* tetragonal Hf2ON2 [#139], S_N defect, at the chemical potential limit most favorable to the defect: ML-r2SCAN with HSE06 band edges (remark: further charges may be stable) formation energy (charge -1, Fermi level at VBM) 5.96 eV
* AuGeAs [C2], interstitial H, in the growth that favours it most: ML-r2SCAN with HSE06 band edges (remark: further charges may be stable) formation energy (charge -1, Fermi level at VBM) 2.53 eV
* tetragonal cesium cadmium mercury antimonide (Cs3CdHg2Sb3) [#129], Cs_Cd defect, at the chemical potential limit most favorable to the defect: ML-r2SCAN+rVV10 with HSE06 band edges (remark: further charges may be stable) formation energy (charge -1, Fermi level at VBM) 1.83 eV
* orthorhombic Zn2SiO4 (zinc silicate) [#62], H_i defect, at the chemical potential limit most favorable to the defect: ML-r2SCAN with HSE06 band edges (remark: further charges may be stable) formation energy (charge -1, Fermi level at VBM) 6.43 eV